Calculated results with some random noise added

formula & case & theory & remark & acceptor level (0/1−) above E$_{v}$ [eV] \\
\hline
baddeleyite (ZrO$_{2}$) & C–F defect pair ($\mathrm{C_{O}}$–$\mathrm{F_{i}}$) & approximate DFT-HSE06 & C_O–F_i(0) can rearrange into a lower defect; the host may rearrange around C_O–F_i(0); C_O–F_i(-1) can rearrange into a lower defect; the host may rearrange around C_O–F_i(-1); C_O–F_i can rearrange into a lower defect & 3.13 \\